Estimates, from a fitted model

ML-estimated Debye temperature [K]:
Mn2.56Co0.1F5Ge2: 312
As$_2$CH$_2$NaNdO$_7$: 334
lanthanum vanadium arsenide LaV$_3$As: 314
Al$_2$F$_{10}$Pb: 372
Ce13Y: 137
Al4As (R-3m): 386
CrGeSe$_3$: 233
aluminum gallium antimonide AlGaSb$_2$: 282
Zn-Ga-Yb compound ZnGaYb: 254
YNiP: 389
gold palladium telluride Au$_{0.07}$Pd$_{0.93}$Te$_2$: 206
In$_{0.37}$TeSn$_{0.63}$: 187
Sn-Mo compound SnMo$_2$: 371
sodium lithium cobalt oxide Na$_{0.54}$Li$_{0.06}$CoO$_2$: 385
bismuth palladium oxide BiPdO$_3$: 299
FeTeS: 434
CaGe$_2$(BO$_4$)$_2$: 563
NiC6: 785
lithium sodium aluminum oxide Li$_{0.98}$Na$_{0.02}$AlO$_2$ (No. 33): 733
Tm5Mg4Pd2: 212
Re2Ti4Te8: 203
La0.743Ru1.72Co2.28Sb12: 280
barium rhodium phosphide BaRhP (No. 198): 252
chromium palladium nitride Cr$_6$Pd$_6$N (No. 227): 339